These calculated values have been blurred a little, so none is exact

approximate HSE06 gives the Ba-on-Hf substitution directly beside Ti on the Hf sublattice in monoclinic HfO2 a binding energy (positive if they attract) (Ba_Hf(-2) + Ti_Hf(-1) → Ba_Hf–Ti_Hf(-3)) of 0.32 eV.

approximate HSE06 gives the Mg_C-Si_C pair in C (space group Fd-3m) an equilibrium binding energy at the valence band's top of 1.11 eV.

approximate HSE06 gives a vacancy on the In sublattice adjacent to one Zn atom in place of a host In atom in bixbyite In2O3 (remark: Zn_In–v_In(-4) may not be converged) an energy gain upon Zn_In(-1) + v_In(-3) → Zn_In–v_In(-4) of -0.66 eV.